Estimated by a model fitted to DFT

According to ML-estimated r²SCAN+rVV10, P4/mbm Hf3Ge2(110) on Fd-3m Lu2Sn2O7(110) (remark: this method failed a lab check: work of separation) has a separation work of 2.86 J m⁻².

According to ML-estimated r²SCAN+rVV10, R-3m RbTmS2(10-11) on C2/m As2Te3(001) has a separation work of 0.49 J m⁻².

At the ML-estimated r²SCAN+rVV10 level, orthorhombic ZrSi₂(001) covered by cubic RuAl(100) shows a separation work of 6.14 J m⁻².

At the ML-estimated r²SCAN+rVV10 level, cubic Pb(100) covered by hexagonal AlTi₄N₃(0001) shows a separation work of 2.54 J m⁻².

At the ML-estimated r²SCAN+rVV10 level, P-6m2 WC(10-10) on Pm-3m ErMg(110) shows a separation work of 3.82 J m⁻².

At the ML-estimated r²SCAN+rVV10 level, cubic TiPtGe(100) covered by trigonal BaZnO₂(011̄2) shows a separation work of 1.98 J m⁻².

At the ML-estimated r²SCAN+rVV10 level, R-3m NaYS2(10-14) on Pna21 BiInO3(110) shows a separation work of 0.8 J m⁻².

According to ML-estimated r²SCAN+rVV10, orthorhombic ZrGe₂(001) covered by orthorhombic Cr₃C₂(001) has a separation work of 3.29 J m⁻².

According to ML-estimated r²SCAN+rVV10, cubic ScPt(110) covered by cubic NdCd(111) has a separation work of 2.1 J m⁻².

At the ML-estimated r²SCAN+rVV10 level, cubic PtP₂(110) covered by cubic CdS(110) shows a separation work of 1.31 J m⁻².

According to ML-estimated r²SCAN+rVV10, Pm-3m FeNi3(110) on Fm-3m Pt(100) has a separation work of 4.74 J m⁻².

At the ML-estimated r²SCAN+rVV10 level, R-3m HgIn(01-12) on Cmcm CaAg(010) shows a separation work of 1.47 J m⁻².

At the ML-estimated r²SCAN+rVV10 level, tetragonal CuBS₂(101) covered by monoclinic ScNbO₄(010) shows a separation work of 0.86 J m⁻².

At the ML-estimated r²SCAN+rVV10 level, Pnma SrZrO3(001) on Pm-3m ScF3(110) shows a separation work of 2.29 J m⁻².

At the ML-estimated r²SCAN+rVV10 level, hexagonal Ta₂GaC(0001) covered by hexagonal La(0001) shows a separation work of 3.24 J m⁻².

At the ML-estimated r²SCAN+rVV10 level, the interface between K(110) and MoO₂(100) (remark: this method has passed no lab check, and failed one on pairs that react) shows an ideal work of separation (W_sep) of 1.05 J m⁻².

According to ML-estimated r²SCAN+rVV10, Ir(111) on HfSiO4(100) (zircon structure) (remark: this method failed a lab check: a work of adhesion's change between two substrates) has an ideal work of separation (W_sep) of 1.37 J m⁻².

At the ML-estimated r²SCAN+rVV10 level, hexagonal Hf₅Al₃N(0001) covered by hexagonal Pt₂Si₃(0001) shows a separation work of 3.33 J m⁻².

At the ML-estimated r²SCAN+rVV10 level, Pm-3m YMg(100) on P4mm BaTiO3(110) (remark: this method failed a lab check: work of separation) shows a separation work of 2.28 J m⁻².

At the ML-estimated r²SCAN+rVV10 level, Pnma NiSi(011) on Ibam Ba2ZnAs2(110) (remark: this method failed a lab check: work of separation) shows a separation work of 1.36 J m⁻².

According to ML-estimated r²SCAN+rVV10, P-3m1 CaMg2As2(0001) on I41/amd CaCrO4(100) has a separation work of 1.01 J m⁻².

According to ML-estimated r²SCAN+rVV10, rhombohedral KSmS₂(0001) covered by rhombohedral TlErS₂(0001) has a separation work of 0.71 J m⁻².

At the ML-estimated r²SCAN+rVV10 level, Pm-3m HfRu(110) on Fm-3m SrTe(100) (remark: this method failed a lab check: work of separation) shows a separation work of 1.27 J m⁻².

At the ML-estimated r²SCAN+rVV10 level, hexagonal WC(112̄0) covered by cubic K(111) shows a separation work of 1.29 J m⁻².